Estimates for ideal, clean interfaces

tetragonal Nb3Si2(100) on top of orthorhombic Ca2SiO4(100) by surrogate r²SCAN+rVV10 (remark: this method failed a lab check: work of separation) => work of separation 1.8 J/m²